# Neural-network predictions for possibly hypothetical materials

Calculations on Ba2ScAg5S6 (C2/m, monoclinic) (evaluated at temperature T = 300 K) with ML-r2SCAN meta-GGA yield a lattice thermal conductivity κ_pure of isotopically pure material of 0.6 W m-1 K-1.

With ML-r2SCAN meta-GGA, we obtain for CsYO4 (P4/nbm, tetragonal) a direction-averaged phonon thermal conductivity of the isotopically pure crystal at 300 K from the Boltzmann transport equation with r2SCAN of 4 W m-1 K-1.

Calculations on Ba2ScTaO6 (P21/c) with ML-r2SCAN meta-GGA yield a direction-averaged phonon thermal conductivity of the isotopically pure crystal at 300 K from the Boltzmann transport equation with r2SCAN of 3 W m-1 K-1.

With ML-r2SCAN+rVV10, we obtain for Ba3CeMgS6 (P-1, triclinic) (temperature: 300) a direction-averaged phonon thermal conductivity of the isotopically pure crystal at 300 K from the Boltzmann transport equation with r2SCAN of 1.8 W m-1 K-1.

With ML-r2SCAN meta-GGA, we obtain for BaSiBO4F (Cc, monoclinic) (evaluated at temperature T = 300 K) a lattice thermal conductivity κ_pure of isotopically pure material of 2.9 W m-1 K-1.

Calculations on CuCoPdO4 (P4bm) (at 300 K) with ML-r2SCAN+U yield a lattice thermal conductivity κ_pure of isotopically pure material of 22 W m-1 K-1.

Calculations on CsZnBe3F9 (P-6c2, hexagonal) (evaluated at temperature T = 300 K) with ML-r2SCAN meta-GGA yield a lattice thermal conductivity κ_pure of isotopically pure material of 1.3 W m-1 K-1.

Calculations on ordered Ca0.125Sr0.875O (P-6m2, hexagonal) with ML-r2SCAN meta-GGA yield a direction-averaged phonon thermal conductivity of the isotopically pure crystal at 300 K from the Boltzmann transport equation with r2SCAN of 6 W m-1 K-1.

Calculations on RbCd4P3 (R-3m, rhombohedral) with ML-r2SCAN meta-GGA yield a direction-averaged phonon thermal conductivity of the isotopically pure crystal at 300 K from the Boltzmann transport equation with r2SCAN of 1.2 W m-1 K-1.

With ML-r2SCAN+rVV10, we obtain for Al2GeCl8 (C2/m) (at 300 K) a lattice thermal conductivity κ_pure of isotopically pure material of 0.6 W m-1 K-1.

With ML-r2SCAN meta-GGA, we obtain for Sr2HfZrTi6O18 (I41/a, tetragonal) (evaluated at temperature T = 300 K) a lattice thermal conductivity κ_pure of isotopically pure material of 2.0 W m-1 K-1.

With ML-r2SCAN meta-GGA, we obtain for Hg3SO6 (R-3, rhombohedral) a direction-averaged phonon thermal conductivity of the isotopically pure crystal at 300 K from the Boltzmann transport equation with r2SCAN of 1.4 W m-1 K-1.

Calculations on NaGeAs (P63mc, hexagonal) with ML-r2SCAN+rVV10 yield a direction-averaged phonon thermal conductivity of the isotopically pure crystal at 300 K from the Boltzmann transport equation with r2SCAN of 4 W m-1 K-1.

With ML-r2SCAN meta-GGA, we obtain for SrAg2V4O12 (P4/nbm) (at 300 K) a lattice thermal conductivity κ_pure of isotopically pure material of 1.4 W m-1 K-1.

Calculations on K2CsAlAs2 (Ibam) with ML-r2SCAN meta-GGA yield a direction-averaged phonon thermal conductivity of the isotopically pure crystal at 300 K from the Boltzmann transport equation with r2SCAN of 1.1 W m-1 K-1.

With ML-r2SCAN meta-GGA, we obtain for KGdO2 (R-3m, rhombohedral) (evaluated at temperature T = 300 K) a lattice thermal conductivity κ_pure of isotopically pure material of 8 W m-1 K-1.